Estimates for ideal, clean interfaces

We ran ML-estimated r2SCAN+rVV10 on a P213 RhSi(100)/R3m Ga3PO7(11-20) junction (remark: this method failed a lab check: work of separation) and found that its work of separation per unit area is 2.23 J m-2.